Compound; Space group; Functional; Estimated absorption onset relative to the band gap [eV]
triclinic Rb₂AlInTe₄; P-1; ML-r2SCAN shifted to the HSE06 gap; 0.251
orthorhombic Ag₂ZnF₄; Cmmm; ML-r2SCAN shifted to the HSE06 gap; 1.098